Properties predicted by machine learning for known or invented materials:

ML-r²SCAN+rVV10 gives the In2GeTe4 (100) surface (Pnma, no. 62) an E_vac − E_VBM of 5.06 eV.

ML-r²SCAN+rVV10 predicts that the (103) surface of K4Ba2Mn2AlS8 (P21) has an E_vac − E_VBM of 3.32 eV.

ML-r²SCAN+rVV10 predicts that the (021) facet of strontium chloride (SrCl2) (Pbca, no. 61) has an E_vac − E_VBM of 7.38 eV.

ML-DFT-r2SCAN gives the Al3BiO6 (10-1) surface (C2/c, no. 15) an E_vac − E_VBM of 6.31 eV.

ML-DFT-r2SCAN predicts that the Ag7Be4LiP38 (10-10) surface (R-3, no. 148) has an E_vac − E_VBM of 4.94 eV.

ML-DFT-r2SCAN predicts that the BeCd2O3 (21-30) surface (P63mc, no. 186) has an E_vac − E_VBM of 5.60 eV.

ML-DFT-r2SCAN predicts that the ZrPdF6 (10-14) surface (R-3, no. 148) has an E_vac − E_VBM of 7.97 eV.

ML-DFT-r2SCAN predicts that the C7H13NO2 (11-1) surface (P-1, no. 2) has an E_vac − E_VBM of 5.70 eV.

ML-r²SCAN+rVV10 gives the NpCa5N5 (010) surface (C2/m, no. 12) an E_vac − E_VBM of 2.58 eV.

ML-r²SCAN+U predicts that the TiMgBaF7 (10-2) surface (P21/c, no. 14) has an E_vac − E_VBM of 4.49 eV.

ML-r²SCAN+U gives the HfCoAc2O6 (010) surface (Cmcm, no. 63) an E_vac − E_VBM of 4.57 eV.

ML-DFT-r2SCAN predicts that the BaTa2O6 (01-11) surface (P-3, no. 147) has an E_vac − E_VBM of 7.06 eV.

ML-DFT-r2SCAN gives the (100) surface of ZrGe3W3O17 (Ccc2) an E_vac − E_VBM of 8.17 eV.

ML-DFT-r2SCAN predicts that the ScBa2O3Cl (001) surface (P4/nmm, no. 129) has an E_vac − E_VBM of 5.92 eV.

ML-DFT-r2SCAN predicts that the (100) facet of beryllium molybdate (BeMoO4) (I-4, no. 82) has an E_vac − E_VBM of 8.84 eV.

ML-r²SCAN+rVV10 gives the C16H14O6 (112) surface (I4/mcm, no. 140) an E_vac − E_VBM of 5.65 eV.

ML-r²SCAN+rVV10 predicts that the SnGeSiS6 (101) surface (P-1, no. 2) has an E_vac − E_VBM of 6.37 eV.

ML-r²SCAN+rVV10 gives the CdAgTeI (11-20) surface (P3m1, no. 156) an E_vac − E_VBM of 5.66 eV.

ML-r²SCAN+rVV10 predicts that the ordered ZnSe0.8S0.2 (0001) surface (P3m1, no. 156) has an E_vac − E_VBM of 5.97 eV.

ML-r²SCAN+U predicts that the NpK2Cs3F9 (0001) surface (P-3m1, no. 164) has an E_vac − E_VBM of 3.54 eV.

ML-DFT-r2SCAN predicts that the Ti3HfCa4Ge4O20 (120) surface (P-1, no. 2) has an E_vac − E_VBM of 6.71 eV.

ML-DFT-r2SCAN predicts that the CuY2O4 (100) surface (Pnma, no. 62) has an E_vac − E_VBM of 5.14 eV.

ML-DFT-r2SCAN predicts that the Mn2SrAs2 (213) surface (I4/mmm, no. 139) has an E_vac − E_VBM of 3.68 eV.

ML-DFT-r2SCAN predicts that the (001) surface of ZrO2 (Pnma) has an E_vac − E_VBM of 7.53 eV.